formula	symmetry	case	theory	remark	result
Sr<sub>2</sub>MgAl<sub>2</sub>O<sub>6</sub>	R-3m, rhombohedral	-	ML-DFT-r2SCAN	-	mean electron effective mass 0.43 m_e
a-SiO<sub>2</sub> covered by Ta<sub>3</sub>Y	-	-	ML-DFT-r2SCAN	a learned potential made the glass	unrelaxed work of separation 2.75 J/m²
Mo<sub>2</sub>ZnO<sub>7</sub>	P2<sub>1</sub>, monoclinic	O-site As, in the growth environment that most promotes this defect	ML-r²SCAN with HSE06 band edges	further charges may be stable	formation energy with Fermi level in mid gap 3.46 eV
Sr3In8Sn3	Immm	-	ML-DFT-r2SCAN	-	bulk modulus 40.6 GPa
Sn<sub>2</sub>CaRaO<sub>6</sub>	P4/mmm, tetragonal	-	ML-HSE06 with spin-orbit coupling where it matters, over all directions	-	mean electron effective mass 0.252 m_e
Im-3m Nb(100)/Fm-3m LaP(100)	-	-	ML-r²SCAN+rVV10 with HSE06 band edges	this method failed a lab check	electron barrier -0.42 eV
YC<sub>2</sub>/Si(001) interface	-	-	ML-r²SCAN with HSE06 band edges	this method failed a lab check	electron barrier 0.29 eV
monolayer WSi2N4 on PdBi2	-	-	ML-r²SCAN+rVV10 with HSE06 band edges	this method failed a lab check	electron barrier 0.69 eV